ML estimates for real and hypothetical materials.

[ML-r²SCAN] HfAg10GeRh12 (Immm): reflectance (550 nm) = 59.8 %
[ML-r²SCAN] Ga2Pd7Sc (Pmn21, #31): reflectance (550 nm) = 56.6 %
[ML-r²SCAN] CIrMn2 (P63/mmc, #194): reflectance (550 nm) = 59.8 %
[ML-r²SCAN] Al7La3N11V2 (Fm-3m, #225): reflectance (550 nm) = 18.6 %
[ML-r²SCAN] Sn3Zn7 (Im-3m, #229): reflectance (550 nm) = 82.1 %
[ML-r²SCAN] Ag2IrLa4Rh (P21, #4): reflectance (550 nm) = 49.0 %
[ML-r²SCAN] Hf2Y5 (C2/c, #15): reflectance (550 nm) = 55.5 %
[ML-r2SCAN+rVV10] Au2RuSe3 (P1, #1): reflectance (550 nm) = 43.7 %